Estimates, from a fitted model

Columns: ML-estimated band gap [eV]; ML-estimated formation enthalpy [eV/at.]; ML-estimated Young's modulus [GPa]; ML-estimated Debye temperature [K]; ML-estimated bulk modulus B [GPa]
ZnSe0.7O0.3 is 2.3 -1.08 85 300 81
Sn0.58Te0.42 is 0.32 -0.23 49.1 180 35.2
Ca₂Ta₄Mn₉Br₂O₂₀ is 3.1 -2.56 128 390 125
Pb1.4Sn1.6O4 is 2.3 -1.57 95 290 54
LaSbTe2Cl2 is 1.3 -1.37 42.6 190 36.8
Cs₀.₀₆K₁.₉₄SnCl₆ (space group Fm-3m, no. 225) is 4.3 -1.72 16.7 170 12.8
Bi₁.₈Sb₀.₂LuO₄Cl is 2.4 -2.15 96 280 77
Gd3Ge2I3O7 is 3.9 -2.59 67 250 54
Ag₀.₉₅Cu₀.₀₅I is 2.7 -0.32 17.0 100 24.8
SrGdAgIrS₅ is 1.5 -1.34 74 240 73
Zn0.3Cd0.7S is 2.7 -0.84 58 250 64
MoSe₂Cl₂ is 1.7 -0.69 25.2 170 19.2
Rb₂NaBiCl₆ (space group Fm-3m, no. 225) is 3.2 -1.73 25.5 180 19.8
EuErAgS₃ is 2.0 -1.86 77 240 59
LaGeAsO is 0.8 -1.84 84 270 68
KRhI₄ is 1.5 -0.73 18.5 120 15.5
LaY₀.₉Ce₀.₁O₃ is 4.4 -3.87 169 430 139
Cs₂Mg₀.₅Ba₀.₅Ge₃Se₈ (space group P2₁2₁2₁, no. 19) is 2.2 -0.90 24.9 160 17.2
Cs₃Na₃EuSeS₃ is 2.0 -1.51 29.0 170 22.1
Y₀.₂₉Al₀.₇₁N is 4.1 -1.64 225 660 159
Si₄P₄Ni is 1.4 -0.34 166 570 103
Ge₀.₆C₀.₄ is 1.8 0.19 285 620 159
Rb₀.₉₈Cs₀.₀₂F is 10.1 -2.88 33.8 230 27.8
Sr₃Nb₀.₂Sb₀.₈₆N₀.₉₇O₀.₀₅ is 1.0 -1.08 88 280 53
CaCrO₁₄ is 2.4 -0.64 22.5 260 15.5
KNaY₂O₄ is 6.1 -3.10 141 480 87
LaVI₅Te₁₆ (space group P2₁/c, no. 14) is 0.74 -0.30 26.5 140 19.8
ScCuPbS₃ is 1.4 -1.19 82 260 61
K₂Y(AuO₂)₂ is 2.4 -1.70 61 230 55
MnZr₂S₁.₉₈O₀.₀₂P₂ is 0.9 -1.40 113 350 90
Cr1.94Ce0.02Se3 is 0.67 -0.72 90 280 63
Li₁.₉Ag₀.₁TiO₃ is 3.3 -2.82 179 650 115